## WSeS (R3m)
ML-r²SCAN+rVV10 results
phonon free energy at 298 K: 5 meV/atom

## LaBi2Te4I (R3m)
ML-r²SCAN+rVV10 results
phonon free energy at 298 K: -77 meV/atom

## Sr7MnCo3BiO18 (P3m1)
ML-r²SCAN+U results
phonon free energy at 298 K: 28 meV/atom

## Ba2H3I (P-3m1)
ML-r2SCAN results
phonon free energy at 298 K: 25 meV/atom

## Na2Ti3O7 (P21/m)
ML-r2SCAN results
phonon free energy at 298 K: 39 meV/atom

## Hf3Co6Si4Sn (P2)
ML-r2SCAN results
phonon free energy at 298 K: 4 meV/atom

## LiDyO2 (Pnma)
ML-r2SCAN results
phonon free energy at 298 K: 35 meV/atom

## YTi2N3O13 (R3c)
ML-r²SCAN+rVV10 results
phonon free energy at 298 K: 70 meV/atom

## Sr2TaSiO6 (P-1)
ML-r2SCAN results
phonon free energy at 298 K: 37 meV/atom

## SrRuGa4 (Pmma)
ML-r2SCAN results
phonon free energy at 298 K: -34 meV/atom

## Mg3Ga2S6 (R3)
ML-r²SCAN+rVV10 results
phonon free energy at 298 K: 4 meV/atom

## ZrPdAs (P-62m)
ML-r2SCAN results
phonon free energy at 298 K: -33 meV/atom

## PSeS (P21)
ML-r²SCAN+rVV10 results
phonon free energy at 298 K: -16 meV/atom

## MgNb6N12H4 (Cmce)
ML-r2SCAN results
phonon free energy at 298 K: 101 meV/atom

## BaSc2Se4 (Pnma)
ML-r²SCAN+rVV10 results
phonon free energy at 298 K: -31 meV/atom

## Sr3ZnBi2Te2O14 (P63)
ML-r2SCAN results
phonon free energy at 298 K: 25 meV/atom